tetragonal BaLaIr intermetallic in P4/nmm, no. 129 | ML-DFT-r2SCAN | R at the reflectance dip 35.5 %
hexagonal scandium nickel silicide ScNi2Si in P6_3/mmc, no. 194 | ML-DFT-r2SCAN | imaginary dielectric function ε2 (interband only) at 2 eV 12.5
triclinic calcium lanthanum osmium oxide Ca7La5Os4O24 in P1, no. 1 | ML-r²SCAN + SOC | energy separation of the spin-split valence bands 3.71 meV
orthorhombic cobalt scandium vanadium nitride CoSc2VN4 in Immm, no. 71 | ML-DFT-r2SCAN | vF,rms 2.81 ×10⁵ m/s
orthorhombic La4AtMgN2 in Amm2, no. 38 | ML-DFT-r2SCAN | formation energy with SOC -1.05 eV/atom
monoclinic CdH2Te2O8 in P2_1/c, no. 14 | ML-r²SCAN + SOC | energy separation of the spin-split valence bands 0.00 meV
monoclinic Ba2NbAl3MoPt7 in P2/m, no. 10 | ML-DFT-r2SCAN | optical absorption per unit volume of a small spherical particle in water between 400 and 700 nm 15.8 μm²/μm³
rhombohedral Sr10Co2Ge5C2 in R3, no. 146 | ML-DFT-r2SCAN | electron density-of-states effective mass 2.57 m_0
orthorhombic Pr4Sc4Ge4Au5Cl5 in Immm, no. 71 | ML-DFT-r2SCAN | elastic stiffness constant C44 28.5 GPa
monoclinic Sc2Pd2Au intermetallic in C2/c, no. 15 | ML-DFT-r2SCAN | elastic stiffness constant C44 35.1 GPa
monoclinic C8H6Cl2CrN4 in P2/c, no. 13 | ML-r²SCAN+rVV10 shifted to the HSE06 gap | optical absorption edge at 10 μm⁻¹ (direct transitions only) 3.24 eV
monoclinic Sc6InP2S3 in C2/m, no. 12 | ML-DFT-r2SCAN | average sound velocity 4.23 km s⁻¹
tetragonal Pt8Cu intermetallic in I4/mmm, no. 139 | ML-DFT-r2SCAN | elastic stiffness constant C66 55.7 GPa
Ta5Nb4Mo in P4/mmm | ML-DFT-r2SCAN | optical reflectivity R at 450 nm 50.5 %
monoclinic AgP3O8 in C2/m, no. 12 | ML-DFT-r2SCAN | position of the strongest infrared absorption band 992 cm-1
orthorhombic Fe2ZnIn2 intermetallic in Immm, no. 71 | ML-DFT-r2SCAN | ε2 at 633 nm 21.4